# Learned estimates of DFT results for possibly hypothetical materials

ML-r2SCAN+rVV10 with HSE06 band edges gives a NbPd₃ (001) [I4/mmm] contact on BP (110) [F4̄3m], fit 2 (remark: this method failed a lab check) an n-type barrier height of 1.27 eV. ML-PBEsol predicts that the (110) surface of lanthanum terbium scandium phosphide LaTbSc₂P₄ (#141) has a WF of 4.15 eV. ML-r²SCAN gives Cu2 Ir2 Pd4 Pt4 Sr1 (#216) a shear modulus of 71 GPa. ML-r2SCAN+rVV10 gives the rubidium cerium chloride RbCeCl₅ (#15) a B0 of 16.9 GPa. ML-r²SCAN gives the (101) surface of barium palladium phosphide Ba₂PdP (#11) a WF of 2.05 eV. ML-r2SCAN+rVV10 with HSE06 band edges gives a Cu₂ZnGeS₄ (001) [I4̄2m]/SrSe (100) [Fm3̄m] junction, fit 2 a valence-band offset (Cu₂ZnGeS₄ minus SrSe) of 0.32 eV. ML-PBEsol predicts that MnFePd2 (P4/mmm) has a resistivity ρ at 300 K of 7.0 μΩ-cm. an ML model of a dielectric-dependent hybrid+SOC predicts that a K₀.₅Na₀.₅NbO₃/K₀.₅Ag₀.₅Ta₀.₅Nb₀.₅O₃ heterostructure, pseudomorphic on CaSnO₃(001) (remark: this method failed a lab check) has a valence-band offset (K₀.₅Na₀.₅NbO₃ minus K₀.₅Ag₀.₅Ta₀.₅Nb₀.₅O₃) of -0.29 eV. ML-HSE06 gives Si-site Ir in Be1 P1 Sb1 Si1 (#24) (remark: further charges may be stable) a transition level ε(1+/0) measured from the VBM of 0.22 eV. ML-HSE06 predicts that Ge₀.₄₁Te₀.₁₉Se₀.₄ glass (remark: a learned potential made the glass) has an estimated electronic gap not counting tail states of 1.64 eV. ML-r2SCAN+rVV10 gives a Bi (0001) [R3̄m]/CaGeN₂ (001) [I4̄2d] stack (remark: this method failed a lab check) an interfacial work of separation of 0.84 J/m2. ML-r2SCAN+U+rVV10 predicts that Br7 Na3 Se1 (#156) has an average electron effective mass of 0.85 mₑ. ML-r²SCAN gives amorphous Ti42Zr28Sc16Si14 (remark: a learned potential made the glass) a formation energy per atom (E_form) of -0.13 eV/atom. ML-r2SCAN+rVV10 gives amorphous La48B46As6 oxide (remark: a learned potential made the glass) a modulus of elasticity of 69 GPa. ML-r²SCAN gives Si₀.₆₇Sr₀.₁₈Y₀.₁₅O₁.₇₄₅ glass (remark: a learned potential made the glass) a zero-frequency dielectric constant of 7.5. ML-r2SCAN+rVV10 predicts that Hf3V9N8 (Fddd) has an E_f of -1.38 eV/atom. ML-r2SCAN+rVV10 with HSE06 band edges predicts that a BaZnF₄ (110) [Cmc2₁]/Sr₂TiO₄ (001) [I4/mmm] junction has a valence-band offset (BaZnF₄ minus Sr₂TiO₄) of -2.30 eV. ML-r2SCAN+rVV10 gives the potassium barium chloride K₆BaCl₈ (#1) a mh* of 9.1 mₑ. ML-r2SCAN with HSE06 band edges gives YPt₃/GaAs (100) (remark: this method failed a lab check) an n-type barrier height of 0.58 eV. ML-r2SCAN+U gives As2 Cr1 Na1 Ni1 O8 (#8) an estimated band gap Eg of 2.79 eV. ML-r²SCAN gives the a-SiO₂/a-HfO₂ heterostructure with a ternary oxide interlayer of 50 cation% Tm and 50 cation% Sc (remark: a learned potential made the glass; this method failed a lab check; the HfO2 is largely crystalline) a ΔVT of -0.189 V. ML-r²SCAN predicts that the strontium indium niobium oxide Sr₂InNbO₆ (#12) has an εs of 28.0. ML-DD-r2SCANH with spin-orbit coupling predicts that Al1 Br13 Gd2 Y2 Zr1 (#2) has an estimated band gap Eg of 1.98 eV. an ML model of a dielectric-dependent hybrid+SOC predicts that a SrTiO₃/Ba₀.₅Sr₀.₅TiO₃ heterostructure, pseudomorphic on PrScO₃(001) (remark: this method failed a lab check) has a conduction-band offset (Ba₀.₅Sr₀.₅TiO₃ minus SrTiO₃) of -0.12 eV.